bilayer Sr3Co2O5I2; ML-r²SCAN+rVV10 (remark: this method failed a lab check); work of separation W_sep 0.29 J m-2